Surrogate-model predictions for possibly hypothetical materials (not calculations)

Within ML-r2SCAN meta-GGA, a (10-17)-oriented rhombohedral Zr₆Pb₂C₃H₄ surface (R-3m, No. 166) is found to have an energy of hydrogen adsorption with the regularized-restored SCAN (r²SCAN) functional of -0.55 eV.
amorphous Si96U4 oxynitride with 31% N was studied in ML-r2SCAN meta-GGA (remark: a learned potential made the glass), where its formation energy E_f equals -2.23 eV atom⁻¹.
Within ML-HSE06 hybrid DFT, monoclinic MnBaP₂ (P2₁/c, No. 14) is found to have an ε_∞ of 13.1.
Within ML-r2SCAN meta-GGA, orthorhombic Cr₄Y₄As₅ (Amm2, No. 38) is found to have an incompressibility of 86 GPa.